Estimates for ideal, clean interfaces

crystal  functional  remark  work of separation [J/m²]
hexagonal Co(10-10)/rhombohedral LaSb5O12(10-14)  surrogate r2SCAN+rVV10  this method failed a lab check: work of separation  1.84
B35 CoSn(0001)/rutile-type IrO2(101)  surrogate r2SCAN+rVV10  -  3.02
Li-ended LiAlO2(101) covered by CuZn(110)  surrogate r2SCAN+rVV10  this method failed a lab check: a work of adhesion's change between two substrates  0.69
F-43m TaRuSb(110) on F-43m BAs(111)B  surrogate r2SCAN+rVV10  -  1.83
I4/mcm Fe2B(001) on R-3c TeO3(01-12)  surrogate r2SCAN+rVV10  this method failed a lab check: work of separation  5.03
Fm-3m Ag(100) on Fm-3m LaH2(111)  surrogate r2SCAN+rVV10  -  1.55
cubic Ni3Ge(100)/hexagonal Nb3Se4(10-10)  surrogate r2SCAN+rVV10  -  2.25
Im-3m Nb(110) on I4mm BaSrTi2O6(110) [perovskite (100)]  surrogate r2SCAN+rVV10  this method failed a lab check: work of separation  3.04
monoclinic TiS3(001)/orthorhombic GeAsSe(001)  surrogate r2SCAN+rVV10  -  0.27
rhombohedral RbNdSe2(10-14)/tetragonal HgCdTe2(112) [zincblende (110)]  surrogate r2SCAN+rVV10  -  0.37
antifluorite K2Te(110)/cation-ordered rock-salt Li3NbO4(110)  surrogate r2SCAN+rVV10  -  0.52
tetragonal Mn3Ga(001)/orthorhombic Sr2Sn(001)  surrogate r2SCAN+rVV10  this method failed a lab check: work of separation  1.46
trigonal PtSe2(0001)/rhombohedral PtTe(0001)  surrogate r2SCAN+rVV10  -  0.39
Fm-3m Co2FeGa(100) on P42/mnm GeO2(100)  surrogate r2SCAN+rVV10  this method failed a lab check: work of separation  1.52
tetragonal NbAs(101)/hexagonal YSi2(10-11)  surrogate r2SCAN+rVV10  -  2.02
Pm-3m HfIr3(110) on R-3m B13C2(0001)  surrogate r2SCAN+rVV10  -  4.71